Compound, Method, Remark, Mass density (ρ) [g cm⁻³]
amorphous Si0.64Al0.2Y0.13B0.03O0.872N0.632, ML-r²SCAN+rVV10, a learned potential made the glass, 3.17
amorphous (Bi2O3)0.274(TiO2)0.395(TeO2)0.331, ML-r²SCAN+rVV10, a learned potential made the glass, 6.57
amorphous (Ta2O5)0.55(Y2O3)0.45, ML-r²SCAN+rVV10, a learned potential made the glass, 7.02
amorphous Al0.42Hf0.35Sr0.23O0.685N0.583, ML-r²SCAN+rVV10, a learned potential made the glass, 5.94